MoIr3 on GaN(10-10) by ML-r²SCAN → γ_int 2.44 J/m^2
Mg in contact with H-terminated diamond(111) by ML-r²SCAN → γ_int -0.27 J/m^2
W in contact with F-terminated diamond(001) by ML-r²SCAN → γ_int -0.27 J/m^2
PdGa5 in contact with AlAs(001) by ML-r²SCAN → γ_int 0.54 J/m^2
Gd3Si5 on β-Ga2O3(001) by ML-r²SCAN → γ_int -2.11 J/m^2
TiGa3 in contact with In2AsP(001) by ML-r²SCAN → γ_int 0.85 J/m^2
ScNiGa2 in contact with Si(110), with segregated As by ML-r²SCAN → γ_int 0.60 J/m^2
La3S4 in contact with 4H-SiC(000-1) by ML-r²SCAN → γ_int 2.03 J/m^2
Yb in contact with α-Ga2O3(0001) by ML-r²SCAN → γ_int -6.57 J/m^2
Mo3Si on diamond(110) by ML-r²SCAN → γ_int 4.15 J/m^2
TiPt3 in contact with ZnTe(001) by ML-r²SCAN → γ_int 1.05 J/m^2
NbAu2 on InAs(001) by ML-r²SCAN → γ_int 0.96 J/m^2
TiZn2 in contact with AlGaN2(0001) by ML-r²SCAN → γ_int -0.18 J/m^2
Cr3Ga in contact with AlSb(110) by ML-r²SCAN → γ_int 1.58 J/m^2
RuGa in contact with GaSb(001) by ML-r²SCAN → γ_int 0.72 J/m^2
ZrVSi in contact with ZnO(0001) by ML-r²SCAN → γ_int -2.84 J/m^2
VSi2 in contact with InGaAs2(110) by ML-r²SCAN → γ_int 1.62 J/m^2
Hf2Ni on c-BN(110) by ML-r²SCAN → γ_int 2.48 J/m^2
SrSi on InGaP2(001) by ML-r²SCAN → γ_int -0.64 J/m^2
ZrIr3 in contact with ZnSe(001) by ML-r²SCAN → γ_int 0.66 J/m^2
LaH2 on CdS(0001) by ML-r²SCAN → γ_int -2.34 J/m^2
Ir in contact with In2AsP(001) by ML-r²SCAN → γ_int 0.75 J/m^2
PtGa2 in contact with BP(001) by ML-r²SCAN → γ_int 1.10 J/m^2
AuGa in contact with GaN(0001) by ML-r²SCAN → γ_int 1.25 J/m^2
ScPd3 in contact with GaN(000-1) by ML-r²SCAN → γ_int 1.11 J/m^2
LaOs2 on Si(111) by ML-r²SCAN → γ_int -0.92 J/m^2
Y2C in contact with InP(110) by ML-r²SCAN → γ_int -2.05 J/m^2
Ta5Si3 in contact with AlGaN2(0001) by ML-r²SCAN → γ_int 2.15 J/m^2
PtSn in contact with β-Ga2O3(001) by ML-r²SCAN → γ_int 1.51 J/m^2
Ho in contact with β-Ga2O3(100) by ML-r²SCAN → γ_int -6.92 J/m^2
Sn in contact with BAs(110) by ML-r²SCAN → γ_int 0.90 J/m^2
Ag3In on Cd2SeTe(110) by ML-r²SCAN → γ_int 0.48 J/m^2